Estimates for ideal, clean interfaces

When Fm-3m Ag(111) on I41md TaP(101) is calculated with ML-estimated r2SCAN+rVV10, the ideal work of separation is 2.08 J/m^2. When hexagonal MoTe2(0001) covered by hexagonal Dy(0001) is calculated with ML-estimated r2SCAN+rVV10 (remark: this method failed a lab check: work of separation), the ideal work of separation is 1.66 J/m^2. When orthorhombic Ca2Sn(100) covered by fcc Co(100) is calculated with ML-estimated r2SCAN+rVV10 (remark: this method failed a lab check: work of separation), the ideal work of separation is 1.76 J/m^2. When orthorhombic ZrSi(010) covered by cubic RuAl(110) is calculated with ML-estimated r2SCAN+rVV10, the ideal work of separation is 3.85 J/m^2. We ran ML-estimated r2SCAN+rVV10 on cubic ZnS(111)A covered by β-ZrMo2O8(20-1) and found that its ideal work of separation is 1.14 J/m^2. When hexagonal Sr(10-10) covered by cubic NdSe(100) is calculated with ML-estimated r2SCAN+rVV10, the ideal work of separation is 0.78 J/m^2. When Y(0001) on LaOBr(001) (matlockite structure) is calculated with ML-estimated r2SCAN+rVV10 (remark: this method failed a lab check: a work of adhesion's change between two substrates), the ideal work of separation is 0.66 J/m^2. When hexagonal MoTe2(0001) covered by trigonal BaZnO2(0001) is calculated with ML-estimated r2SCAN+rVV10, the ideal work of separation is 0.29 J/m^2. When P6/mmm YCu5(0001) on Fm-3m AcH2(110) is calculated with ML-estimated r2SCAN+rVV10, the ideal work of separation is 1.58 J/m^2. When hexagonal NdGa2(10-11) covered by hexagonal Hf(10-11) is calculated with ML-estimated r2SCAN+rVV10, the ideal work of separation is 2.95 J/m^2. When rosiaite-type PbSb2O6(10-12) covered by cubic BN(110) is calculated with ML-estimated r2SCAN+rVV10, the ideal work of separation is 1.41 J/m^2. When hexagonal Ti(10-10) covered by orthorhombic V2B3(111) is calculated with ML-estimated r2SCAN+rVV10, the ideal work of separation is 5.21 J/m^2.